Rough figures, taken from calculations and perturbed at random.

This section concerns the F-Al pair (F_{O}–Al_{Hf}) in monoclinic ordered Hf0.5Zr0.5O2 (Pc, no. 7, ordered mixed crystal), whose transition level above valence band (-1/-2) in approximate HSE06 hybrid DFT is 5.69 eV.
Next is In on Ge's site next to interstitial F in diamond-cubic Ge (Fd-3m), where approximate HSE06 hybrid DFT puts the transition level above valence band (0/-2) at about 0.76 eV.
The approximate HSE06 hybrid DFT number for the transition level above valence band (0/-1) of the vacancy-Si pair (V_{N}–Si_{B}) in h-BN (P6_3/mmc, no. 194) (remark: Si_B–v_N(0) has rearranged away from the named sites) is 3.97 eV.
With the approximate HSE06 hybrid DFT functional, the transition level above valence band (0/-1) for Mg on Hf's site next to N on O's site in HfO2 (Pca21) (remark: the host may rearrange around Mg_Hf–N_O(0); Mg_Hf–N_O(-1) has rearranged away from the named sites; the host may rearrange around Mg_Hf–N_O(-1)) works out to 2.52 eV.
Approximate HSE06 hybrid DFT transition level above valence band (-1/-2) for the O-Cl pair (O_{i}–Cl_{O}) in m-ZrO2: about 5.28 eV.
With the approximate r2SCAN meta-GGA functional, the transition level above valence band (+1/0) for Cl on C's site in 4H-SiC (P63mc) works out to about 2.18 eV.
Applied to the vacancy-S pair (V_{N}–S_{N}) in hexagonal GaN, approximate r2SCAN meta-GGA gives the transition level above valence band (+2/+1) as about 1.88 eV.
The entry for the vacancy-N pair (V_{O}–N_{O}) in monoclinic HfO2 (P2_1/c, no. 14) (remark: at or just beyond a band edge in HSE06) records the approximate PBE0 transition level above valence band (-2/-3) as 5.51 eV.
Note on the O-H pair (O_{i}–H_{i}) in monoclinic Ga2O3: transition level above valence band (+2/+1) with approximate PBE0 is 1.45 eV.
Approximate PBE0 | Hf on La's site next to interstitial O in hexagonal La2O3 (P-3m1) | transition level above valence band (+2/+1) | 1.27 eV
Modelling the La-F pair (La_{Hf}–F_{O}) in ferroelectric orthorhombic HfO2 with approximate HSE06 hybrid DFT, one finds that the transition level above valence band (+1/0) is about 1.34 eV.
With the approximate HSE06 hybrid DFT functional, the transition level above valence band (+1/0) for Sn on C's site next to Sn on C's site in C (Fd-3m) (remark: Sn_C–Sn_C(+1) may not be converged; Sn_C–Sn_C(0) may not be converged) works out to about 2.0 eV.
As for the Mg-Ga pair (Mg_{Zr}–Ga_{Zr}) in baddeleyite (ZrO2) (remark: the host may rearrange around Ga_Zr–Mg_Zr(0); the host may rearrange around Ga_Zr–Mg_Zr(-1)), the transition level above valence band (0/-1) with approximate r2SCAN meta-GGA comes out at about 0.65 eV.
According to approximate HSE06 hybrid DFT, the transition level above valence band (0/-3) for the vacancy-Si pair (V_{Hf}–Si_{Hf}) in monoclinic HfO2 (P2_1/c, no. 14) (remark: the host may rearrange around Si_Hf–v_Hf(0); Si_Hf–v_Hf can rearrange into a lower defect) equals 1.66 eV.
The predicted transition level above valence band (+3/+1) for the vacancy-Al pair (V_{O}–Al_{Zn}) in monoclinic InGaZnO4 (indium gallium zinc oxide) (P2/m, no. 10, ordered mixed crystal), using approximate HSE06 hybrid DFT, is about 2.0 eV.
According to approximate PBE0, the transition level above valence band (0/-2) for the H-Y pair (H_{i}–Y_{Hf}) in monoclinic HfO2 (P2_1/c, no. 14) equals 4.7 eV.
For the Mg-La pair (Mg_{Hf}–La_{Hf}) in monoclinic ordered Hf0.5Zr0.5O2 (Pc, no. 7, ordered mixed crystal) (remark: the host may rearrange around La_Hf–Mg_Hf(+1)), the transition level above valence band (+1/0) at the approximate PBE0 level of theory is 1.17 eV.
Question: For S on O's site in monoclinic HfO2 (P21/c) (remark: the host may rearrange around S_O(+6); S_O(+6) may not be converged), what is the transition level above valence band (+6/+4) in approximate PBE0? Answer: 1.36 eV.
